compound & space group & theory & enthalpy of formation [eV/atom] \\
\hline
Rh$_{4}$Sn$_{3}$S & #6 & ML-r²SCAN & -0.51 \\
NiRu3 & Pm-3m & ML-r²SCAN & 0.19 \\